# A fitted model's guesses for materials that may not exist (not calculations)

| Crystal | Space group | Theory | Shear modulus [GPa] |
|---|---|---|---|
| triclinic intermetallic La3YPt4 | P-1 | ML-r²SCAN | 25 |
| hexagonal intermetallic ZrCo2Ga3 | P6/mmm | ML-r²SCAN | 82 |